Properties predicted by machine learning for materials that may not exist (not first-principles results):

Ni-Pd-Au compound Ni2Pd3Au in P4/mmm, #123 by ML-DFT-r2SCAN -> ΔHf 0.0 eV atom⁻¹
Pd2Sr4P4H in P-1, #2 by ML-r2SCAN+rVV10 -> ΔHf -1.1 eV atom⁻¹
yttrium palladium zinc phosphide Y2Pd4ZnP3 in P-4m2, #115 by ML-DFT-r2SCAN -> ΔHf -1.0 eV atom⁻¹
Ga8Ag8TeSe7S8 in P1, #1 by ML-DFT-HSE06 -> ΔHf -0.6 eV atom⁻¹
yttrium gold fluoride YAuF6 in P21/c, #14 by ML-DFT-r2SCAN -> ΔHf -2.8 eV atom⁻¹
potassium thallium mercury telluride KTlHg2Te4 in I-42m, #121 by ML-r2SCAN+rVV10 -> ΔHf -0.4 eV atom⁻¹
Ba-Rh-Ag compound Ba4RhAg in Pnma, #62 by ML-DFT-r2SCAN -> ΔHf -0.2 eV atom⁻¹
Sr-Zn-Al compound Sr2ZnAl7 in P63mc, #186 by ML-DFT-r2SCAN -> ΔHf -0.2 eV atom⁻¹